Estimated by a model fitted to DFT

R-3m Bi3Se4(0001) on R-3m PtCoO2(0001) by surrogate r2SCAN+rVV10 -> work of separation 3.15 J/m2
film of Li2S(111) on NdPO4(001) by surrogate r2SCAN+rVV10 -> work of separation 0.62 J/m2
Fd-3m Ti2C(111) on P213 CoSi(111) by surrogate r2SCAN+rVV10 -> work of separation 5.14 J/m2
film of NiGe(101) on ZrSe2(0001) by surrogate r2SCAN+rVV10 (remark: this method failed a lab check: work of separation) -> work of separation 0.8 J/m2
film of CsS(101) on ZnTe(100) by surrogate r2SCAN+rVV10 -> work of separation 0.45 J/m2
film of PtGe2(101) on Pt(111) by surrogate r2SCAN+rVV10 -> work of separation 3.18 J/m2
P63/mmc Nd(0001) on P42/mnm IrO2(110) by surrogate r2SCAN+rVV10 -> work of separation 5.2 J/m2
W(110) on N-ended Ta2N(−12−11) (ε-Fe2N structure) by surrogate r2SCAN+rVV10 (remark: this method has passed no lab check, and failed one on pairs that react) -> work of separation 4.56 J/m2
film of HgF2(111) on AgCd2GaS4(010) by surrogate r2SCAN+rVV10 -> work of separation 1.13 J/m2
film of Li(100) on TmMg(100) by surrogate r2SCAN+rVV10 -> work of separation 1.46 J/m2
P-3m1 SiTe2(0001) on I4/mmm WSi2(110) by surrogate r2SCAN+rVV10 -> work of separation 1.52 J/m2
film of TaB2(10-11) on Bi2GeTe4(0001) by surrogate r2SCAN+rVV10 (remark: this method failed a lab check: work of separation) -> work of separation 0.69 J/m2
film of TiC(100) on BaAg2(121) by surrogate r2SCAN+rVV10 -> work of separation 1.45 J/m2
film of CuAu(110) on HgCdTe2(100) [zincblende (110)] by surrogate r2SCAN+rVV10 (remark: this method failed a lab check: work of separation) -> work of separation 1.05 J/m2
film of CoPt(001) on TaN(10-11) (P-62m) by surrogate r2SCAN+rVV10 -> work of separation 3.9 J/m2
film of TiSi(210) on ZrC(100) by surrogate r2SCAN+rVV10 -> work of separation 2.06 J/m2